Within ML-r2SCAN+rVV10 with HSE06 band edges, the Co (0001)/ML SnSe contact (remark: this method failed a lab check) is found to have an n-type Schottky barrier of 0.72 eV.

the Pt (110)/ML GeSe contact was studied in ML-r2SCAN+rVV10 with HSE06 band edges (remark: this method failed a lab check), where its n-type Schottky barrier equals 0.90 eV.

the NiSi2 (110)/ML MoSe2 contact was studied in ML-r2SCAN+rVV10 with HSE06 band edges (remark: this method failed a lab check), where its n-type Schottky barrier equals 0.99 eV.

the NiTe2/ML MoTe2 contact was studied in ML-r2SCAN+rVV10 with HSE06 band edges (remark: this method failed a lab check), where its n-type Schottky barrier equals 0.74 eV.